Task: estimate the ML-DFT (r2SCAN) result for Mo₃Re on HfO₂, with 4.5 interfacial O atoms per nm² (remark: a learned potential made the glass).
Answer: work of separation with slabs frozen at the interface geometry 3.1 J/m²

Q: What does ML-DFT (r2SCAN) give for NiZn on HfO₂ (remark: a learned potential made the glass)?
A: The work of separation with slabs frozen at the interface geometry is 1.2 J/m².

Task: estimate the ML-DFT (r2SCAN) result for V₃Bi on ZrO₂, with 4.5 interfacial O atoms per nm² (remark: a learned potential made the glass).
Answer: work of separation with slabs frozen at the interface geometry 2.4 J/m²

Q: What does ML-DFT (r2SCAN) give for Mo₃Be on Al₂O₃ (remark: a learned potential made the glass)?
A: The work of separation with slabs frozen at the interface geometry is 2.3 J/m².

Q: What does ML-DFT (r2SCAN) give for Cd3Bi on amorphous HfO2 with 4.5 O/nm² between them (remark: a learned potential made the glass)?
A: The work of separation with slabs frozen at the interface geometry is 2.6 J/m².

Task: estimate the ML-DFT (r2SCAN) result for Ga₃Cu on Al₂O₃ (remark: a learned potential made the glass).
Answer: work of separation with slabs frozen at the interface geometry 0.6 J/m²

Task: estimate the ML-DFT (r2SCAN) result for Ni₃Tc on HfSiO₄, with 4.5 interfacial O atoms per nm² (remark: a learned potential made the glass).
Answer: work of separation with slabs frozen at the interface geometry 1.5 J/m²

Task: estimate the ML-DFT (r2SCAN) result for crystalline NbAlC2 on amorphous Al2O3 (remark: a learned potential made the glass).
Answer: work of separation with slabs frozen at the interface geometry 2.4 J/m²

Task: estimate the ML-DFT (r2SCAN) result for Zn3Au on amorphous Al2O3 (remark: a learned potential made the glass).
Answer: work of separation with slabs frozen at the interface geometry 0.8 J/m²

Q: What does ML-DFT (r2SCAN) give for Sc₃Mg on Al₂O₃ (remark: a learned potential made the glass)?
A: The work of separation with slabs frozen at the interface geometry is 3.6 J/m².

Q: What does ML-DFT (r2SCAN) give for AuPt on Al₂O₃, with 7 interfacial O atoms per nm² (remark: a learned potential made the glass)?
A: The work of separation with slabs frozen at the interface geometry is 1.9 J/m².

Task: estimate the ML-DFT (r2SCAN) result for crystalline Ru₃Zr on HfO₂ (remark: a learned potential made the glass).
Answer: work of separation with slabs frozen at the interface geometry 3.3 J/m²

Q: What does ML-DFT (r2SCAN) give for crystalline Ta₃Ca on HfO₂, with 2 interfacial O atoms per nm² (remark: a learned potential made the glass)?
A: The work of separation with slabs frozen at the interface geometry is 3.4 J/m².

Q: What does ML-DFT (r2SCAN) give for TaTl on amorphous SiO2 (remark: a learned potential made the glass)?
A: The work of separation with slabs frozen at the interface geometry is 0.2 J/m².

Task: estimate the ML-DFT (r2SCAN) result for Co₃Ir on ZrO₂ (remark: a learned potential made the glass).
Answer: work of separation with slabs frozen at the interface geometry 2.1 J/m²

Task: estimate the ML-DFT (r2SCAN) result for crystalline NbWC₂ on ZrO₂, with 4.5 interfacial O atoms per nm² (remark: a learned potential made the glass).
Answer: work of separation with slabs frozen at the interface geometry 3.1 J/m²

Q: What does ML-DFT (r2SCAN) give for Ni₃Pb on ZrO₂ (remark: a learned potential made the glass)?
A: The work of separation with slabs frozen at the interface geometry is 0.5 J/m².

Q: What does ML-DFT (r2SCAN) give for Hf3Mg on amorphous Al2O3 (remark: a learned potential made the glass)?
A: The work of separation with slabs frozen at the interface geometry is 2.5 J/m².

Q: What does ML-DFT (r2SCAN) give for Ti₃Sn on Al₂O₃ (remark: a learned potential made the glass)?
A: The work of separation with slabs frozen at the interface geometry is 1.6 J/m².

Q: What does ML-DFT (r2SCAN) give for crystalline Zr3Hf on amorphous ZrO2 with 4.5 O/nm² between them (remark: a learned potential made the glass)?
A: The work of separation with slabs frozen at the interface geometry is 3.7 J/m².

Task: estimate the ML-DFT (r2SCAN) result for largely disordered LaCo on SiO₂ (remark: a learned potential made the glass).
Answer: work of separation with slabs frozen at the interface geometry 2.7 J/m²

Q: What does ML-DFT (r2SCAN) give for crystalline V₃HfC₄ on ZrO₂, with 7 interfacial O atoms per nm² (remark: a learned potential made the glass)?
A: The work of separation with slabs frozen at the interface geometry is 3.4 J/m².

Q: What does ML-DFT (r2SCAN) give for crystalline Ta₃Ru on HfO₂, with 4.5 interfacial O atoms per nm² (remark: a learned potential made the glass)?
A: The work of separation with slabs frozen at the interface geometry is 3.3 J/m².

Task: estimate the ML-DFT (r2SCAN) result for Zn on amorphous SiO2 (remark: a learned potential made the glass).
Answer: work of separation with slabs frozen at the interface geometry 0.2 J/m²